Be2CoCuO4(10-10) slab [P-3m1], from the bulk band edges; ML-r²SCAN+U; IP 5.49 eV
β-Al0.5In0.25Ga1.25O3/β-AlIn0.5Ga0.5O3 on β-AlGaO3(010); an ML model of a dielectric-dependent hybrid + SOC (remark: this method failed a lab check); valence band offset of β-Al0.5In0.25Ga1.25O3 with respect to β-AlIn0.5Ga0.5O3 0.13 eV
Cd6Cs9In2Pb4Rb3 [Pm]; ML-r²SCAN; estimated energy band gap 0.45 eV
Se4Sr5Te [P3m1]; ML-r²SCAN and r²SCAN+rVV10; static dielectric constant ε_0 9.8